Machine-learning estimates, not calculations

- Hf5Te4 (110) grown on cubic GeTe (100): surrogate r2SCAN+rVV10 (remark: this method failed a lab check: work of separation) work of separation 0.77 J/m²
- KO (010) grown on Ca2GeO4 (101): surrogate r2SCAN+rVV10 work of separation 1.04 J/m²
- SiC (110) (F-43m) grown on CdAs2O6 (10-10): surrogate r2SCAN+rVV10 work of separation 2.99 J/m²
- cubic CdS (100) grown on SnF4 (001): surrogate r2SCAN+rVV10 work of separation 0.34 J/m²